Machine-learning estimates, not calculations

We ran ML-predicted r²SCAN+rVV10 on P63/mmc C(0001) on R-3m LiRhO2(10-14) (remark: this method failed a lab check: work of separation) and found that its work of separation (WoS) is 0.6 J m-2. We ran ML-predicted r²SCAN+rVV10 on CuTe(001) on PrOBr(001) (remark: this method failed a lab check: work of separation) and found that its work of separation (WoS) is 0.3 J m-2. We ran ML-predicted r²SCAN+rVV10 on Xe(110) on monoclinic Al2O3(100) and found that its work of separation (WoS) is 0.2 J m-2. We ran ML-predicted r²SCAN+rVV10 on YB4(100) on AlAs(111)B (remark: this method failed a lab check: work of separation) and found that its work of separation (WoS) is 2.1 J m-2. When hexagonal NbN(10-12) on InP(100) is calculated with ML-predicted r²SCAN+rVV10 (remark: this method failed a lab check: work of separation), the work of separation (WoS) is 3.2 J m-2. When TbZn(100) on Pt2Te3(0001) is calculated with ML-predicted r²SCAN+rVV10, the work of separation (WoS) is 2.1 J m-2. When Fd-3m LaPt2(110) on R-3m Bi3Se4(0001) is calculated with ML-predicted r²SCAN+rVV10, the work of separation (WoS) is 1.8 J m-2. We ran ML-predicted r²SCAN+rVV10 on Pm-3m Ti3InN(111) on F-43m CdS(110) (remark: this method failed a lab check: work of separation) and found that its work of separation (WoS) is 2.2 J m-2. When IrAs3(100) on MoSe2(0001) is calculated with ML-predicted r²SCAN+rVV10, the work of separation (WoS) is 0.3 J m-2. When TaB(010) on Th(110) is calculated with ML-predicted r²SCAN+rVV10, the work of separation (WoS) is 3.7 J m-2. We ran ML-predicted r²SCAN+rVV10 on Pt3Te4(0001) on MoSi2(110) and found that its work of separation (WoS) is 1.3 J m-2. We ran ML-predicted r²SCAN+rVV10 on tetragonal BaTiO3(100) on KBr(100) and found that its work of separation (WoS) is 0.5 J m-2. We ran ML-predicted r²SCAN+rVV10 on the La(111)/rutile-type TiO2(101) interface (remark: this method failed a lab check: a work of adhesion's change between two substrates) and found that its interfacial cleavage energy is 2.2 J m-2. When Na(111) on TiB(001) is calculated with ML-predicted r²SCAN+rVV10, the work of separation (WoS) is 1.4 J m-2. We ran ML-predicted r²SCAN+rVV10 on NiSi2(110) on LaCrO3(110) (remark: this method failed a lab check: work of separation) and found that its work of separation (WoS) is 0.9 J m-2. When P4/mmm FeNi(101) on Pmmn Cu3Al(021) is calculated with ML-predicted r²SCAN+rVV10, the work of separation (WoS) is 3.7 J m-2. When Ir(100) on LiZn(100) is calculated with ML-predicted r²SCAN+rVV10, the work of separation (WoS) is 4.2 J m-2. We ran ML-predicted r²SCAN+rVV10 on RuO2(101) on Pt(111) and found that its work of separation (WoS) is 2 J m-2. When Ta3AlC2(0001) on Ag2BaSnS4(010) is calculated with ML-predicted r²SCAN+rVV10 (remark: this method failed a lab check: work of separation), the work of separation (WoS) is 2.7 J m-2. When LaH2(110) on TaO2(100) is calculated with ML-predicted r²SCAN+rVV10, the work of separation (WoS) is 1.3 J m-2. We ran ML-predicted r²SCAN+rVV10 on Al(100) on KBr(100) (remark: this method failed a lab check: work of separation) and found that its work of separation (WoS) is 0.2 J m-2. When TaNi2(001) on Bi3Se4(0001) is calculated with ML-predicted r²SCAN+rVV10, the work of separation (WoS) is 2.3 J m-2. When Rh(111) on ThGe(100) is calculated with ML-predicted r²SCAN+rVV10, the work of separation (WoS) is 3.8 J m-2. When Pd7Se2(10-1) on cubic LaAlO3(100) is calculated with ML-predicted r²SCAN+rVV10 (remark: this method failed a lab check: work of separation), the work of separation (WoS) is 1.5 J m-2.